Rough figures, taken from calculations and perturbed at random

Formula	System	Method	E_mig along [0 1 0] [eV]
θ-Al2O3	migration of the Ar interstitial, q = 0	approximate r2SCAN meta-GGA	0.58